According to ML-DFT-r2SCAN, Cs3KBaMg2F10 (space group P1) has an electronic part of the relative permittivity (εel) of 2.2.
According to ML-DFT-HSE06, SrTi4(PO4)6 (space group P-1) has an electronic part of the relative permittivity (εel) of 3.2.
At the ML-DFT-HSE06 level, Sr9Hg2Te5Se4 (space group Fddd) shows an electronic part of the relative permittivity (εel) of 5.9.
According to ML-DFT-HSE06, InAl2F9 (space group P321) has an electronic part of the relative permittivity (εel) of 2.0.
At the ML-r2SCAN and r2SCAN+rVV10 level, Na2Pb3ThS6 (space group C2/m) shows an electronic part of the relative permittivity (εel) of 7.2.
At the ML-DFT-r2SCAN level, Sr2(O2)Br2 (space group P41212) shows an electronic part of the relative permittivity (εel) of 3.2.
According to ML-r2SCAN and r2SCAN+rVV10, Nb2Ag6SnBr2O9 (space group Pm-3m) has an electronic part of the relative permittivity (εel) of 6.0.
At the ML-r2SCAN and HSE06 level, RbCdZrF7 (space group C2/m) shows an electronic part of the relative permittivity (εel) of 2.1.
According to ML-r2SCAN0, beta-calcium tetraborate has an electronic part of the relative permittivity (εel) of 2.9.
At the ML-DFT-r2SCAN level, Y3Bi8InTa4O28 (space group P2/m) shows an optical dielectric constant calculated with r2SCAN of 5.6.
According to ML-HSE06, on the structure from r2SCAN, BTaO4 (space group P21/c) has an electronic part of the relative permittivity (εel) of 4.3.
At the ML-DFT-r2SCAN level, LaInTe3 (space group R3m) shows an electronic part of the relative permittivity (εel) of 9.